Output of a DFT surrogate:

compound  space group  functional  remark  result
Im-3m Cs(100) on Fm-3m LiF(100)  -  ML-r2SCAN+rVV10 with HSE06 band edges  this method failed a lab check  Schottky barrier to the conduction band 3.7 eV
Ag2In2GeO6  C2/m, No. 12  ML-r2SCAN  -  effective mass of electrons 0.4 m_e